ML-DFT (r2SCAN) predicts that Sc3NbCu2Al3 in P-62m has an elastic anisotropy (universal index) of 0.96.
ML-DFT (r2SCAN) predicts that NiSrCu2O4 in Amm2, #38 (temperature: 300 K) has a frequency ω at which the normalized cumulative κL reaches 50% of 65.3 cm⁻¹.